Estimates for ideal, clean interfaces

ML-estimated r2SCAN+rVV10 predicts that V<sub>5</sub>Si<sub>3</sub>(110) grown on Pd(111) has a work of separation of 5 J/m². ML-estimated r2SCAN+rVV10 gives Ag<sub>3</sub>PS<sub>4</sub>(010) grown on Er<sub>2</sub>O<sub>2</sub>Se(0001) a work of separation of 0.6 J/m². ML-estimated r2SCAN+rVV10 predicts that Cu(110) grown on FePd(001) has a work of separation of 3.5 J/m². ML-estimated r2SCAN+rVV10 gives P6/mmm YCu5(0001) on P-3c1 Mg4Ta2O9(0001) (remark: this method failed a lab check: work of separation) a work of separation of 1.5 J/m².